Learned estimates of DFT results for possibly hypothetical materials:

When CaMg2GeTe4 (space group P2/m) is calculated with ML-hybrid DFT (HSE06), the estimated band gap is 1.72 eV.
We ran ML-hybrid DFT (HSE06) on TaAlGaCu4Ru (space group P3m1) and found that its estimated band gap is 0.00 eV.
We ran ML-hybrid DFT (HSE06) on C18H15ClO4 (space group No. 1) and found that its estimated band gap is 3.71 eV.
When Cr3OsO6F2 (space group No. 3) is calculated with ML-hybrid DFT (HSE06), the estimated band gap is 1.71 eV.